At the ML-HSE06 with spin–orbit coupling level, the junction between In$_{0.8125}$Ga$_{0.1875}$As$_{0.6875}$P$_{0.3125}$ and Al$_{0.375}$Ga$_{0.625}$As$_{0.8125}$P$_{0.1875}$ grown on GaAs(001) (remark: this method failed a lab check) shows an E$_{c}$(Al$_{0.375}$Ga$_{0.625}$As$_{0.8125}$P$_{0.1875}$) - E$_{c}$(In$_{0.8125}$Ga$_{0.1875}$As$_{0.6875}$P$_{0.3125}$) of 0.76 eV.
According to ML-r2SCAN+rVV10, AlCu$_{3}$GeBi$_{10}$ (space group P6$_{3}$/m, no. 176) has a K$_{0}$ of 43.9 GPa.
At the ML-r2SCAN+rVV10 level, monolayer BiOBr on Tl(10-10) shows a W$_{ad}$ (unrelaxed) of 0.31 J/m².
According to ML-r2SCAN+rVV10 with HSE06 band edges, P4/mbm RbAlF4(001) on P63/mmc WSe2(0001) has an E$_{v}$(RbAlF$_{4}$) - E$_{v}$(WSe$_{2}$) of -2.72 eV.